Surrogate-model predictions

{"compound": "TiAl(101)/Si-terminated 312 MAX-type Ti3SiC2(0001)", "method": "ML-predicted r2SCAN+rVV10", "remark": "this method has passed no lab check, and failed one on pairs that react", "work of interfacial separation per unit area [J/m^2]": 3.9}
{"compound": "cubic Sc3InN(100)/cubic Gd2Ti2O7(100) stack", "method": "ML-predicted r2SCAN+rVV10", "remark": "this method failed a lab check: work of separation", "interface separation energy [J/m^2]": 2.2}
{"compound": "TiSi2(001) (Fddd)/rhombohedral CaSnO3(01-12) stack", "method": "ML-predicted r2SCAN+rVV10", "remark": "this method failed a lab check: work of separation", "interface separation energy [J/m^2]": 1.7}
{"compound": "cubic TiPtGe(110)/orthorhombic Sc2Te3(001) stack", "method": "ML-predicted r2SCAN+rVV10", "interface separation energy [J/m^2]": 1.9}
{"compound": "orthorhombic YSi(010)/hexagonal ZrNi3(10-10) stack", "method": "ML-predicted r2SCAN+rVV10", "interface separation energy [J/m^2]": 3.3}
{"compound": "Os(0001)/rhenium trioxide-type ReO3(110)", "method": "ML-predicted r2SCAN+rVV10", "remark": "this method has passed no lab check, and failed one on pairs that react", "work of interfacial separation per unit area [J/m^2]": 1.1}
{"compound": "orthorhombic Rh2S3(010)/cubic FeSi(110) stack", "method": "ML-predicted r2SCAN+rVV10", "interface separation energy [J/m^2]": 3.2}
{"compound": "orthorhombic ZrSi2(001)/cubic NdCd(110) stack", "method": "ML-predicted r2SCAN+rVV10", "interface separation energy [J/m^2]": 2.2}
{"compound": "orthorhombic Cu3Al(100)/orthorhombic TiSi(110) stack", "method": "ML-predicted r2SCAN+rVV10", "interface separation energy [J/m^2]": 2.5}
{"compound": "cubic K(110)/tetragonal Sn(110) stack", "method": "ML-predicted r2SCAN+rVV10", "interface separation energy [J/m^2]": 0.9}
{"compound": "Pd(111)/wurtzite-type GaN(10−10)", "method": "ML-predicted r2SCAN+rVV10", "remark": "this method failed its lab check", "work of interfacial separation per unit area [J/m^2]": 2.4}
{"compound": "orthorhombic Ni2Ge(001)/rhombohedral RbNdS2(10-14) stack", "method": "ML-predicted r2SCAN+rVV10", "remark": "this method failed a lab check: work of separation", "interface separation energy [J/m^2]": 1.2}
{"compound": "rhombohedral RbErS2(10-14)/tetragonal InGaAs2(112) [zincblende (110)] stack", "method": "ML-predicted r2SCAN+rVV10", "interface separation energy [J/m^2]": 0.5}
{"compound": "hexagonal Zr2InN(0001)/cubic SrTl(111) stack", "method": "ML-predicted r2SCAN+rVV10", "interface separation energy [J/m^2]": 2.5}
{"compound": "cubic ZrIr3(111)/trigonal MgCl2(0001) stack", "method": "ML-predicted r2SCAN+rVV10", "remark": "this method failed a lab check: work of separation", "interface separation energy [J/m^2]": 0.4}
{"compound": "trigonal Ta2N(10-10)/orthorhombic PdF4(100) stack", "method": "ML-predicted r2SCAN+rVV10", "remark": "this method failed a lab check: work of separation", "interface separation energy [J/m^2]": 6.3}